Machine-learning estimates, not calculations

ML-HSE06 predicts that a complex of Ag replacing a Si atom and Ti on the Si site in 4H-SiC (remark: shallow levels aren't counted) has a ε(0/-1) − E_V of 0.81 eV.

ML-predicted HSE06 gives the H_i defect with substitutional Nb on the Zn site as its nearest neighbour in ZnTe in F-43m a pair binding energy for a Fermi level at mid-gap of 0.73 eV.

estimated HSE06 gives a Na interstitial beside a vacant Si site in low quartz (SiO2) (remark: shallow levels aren't counted) a transition level above valence band (-2/-3) of 4.96 eV.

estimated HSE06 predicts that a complex of substitutional calcium on the gallium sublattice and a V_Ga vacancy in β-Ga2O3 has an energy gain upon Ca_Ga(-1) + v_Ga(+1) → Ca_Ga–v_Ga(0) of 0.91 eV.

estimated r2SCAN gives mobile interstitial Y in the +3 charge state in diamond an energy barrier for diffusion (excluding formation) of 2.71 eV.

surrogate HSE06 gives interstitial Be immediately neighbouring one Na atom in place of a host Sn atom in litharge-type SnO an equilibrium binding energy at the conduction band's bottom of 0.9 eV.

ML-predicted HSE06 gives a vacant O site next to C on the Ti sublattice in anatase TiO2 an energy gain upon C_Ti(0) + v_O(+2) → C_Ti–v_O(+2) of 0.8 eV.

ML-HSE06 gives lutetium in place of one gallium atom beside boron substituting for gallium in zinc-blende GaAs a binding energy associated with B_Ga(0) + Lu_Ga(0) → B_Ga–Lu_Ga(0) of 0.15 eV.

ML-estimated HSE06 predicts that the Ag_Si-Cl_i pair in diamond cubic Si in Fd-3m (remark: shallow levels aren't counted) has an energy of the 0/-1 transition above the valence band top of 0.9 eV.

surrogate HSE06 predicts that Zn substituting for Ti beside Li replacing a Sr atom in tetragonal SrTiO3 (remark: shallow levels aren't counted) has a E(0/-1) − E_VBM of 0.54 eV.

ML-predicted HSE06 predicts that the C_Si substitutional defect directly beside the Ni-on-Ge substitution in SiGe, ordered as zinc blende (the real alloy is random) has a binding energy (positive if they attract) (between neutral defects) of 0.41 eV.

surrogate HSE06 predicts that the +2 state of interstitial S in GaN (wurtzite) has an energy barrier for diffusion (excluding formation) of 1.41 eV.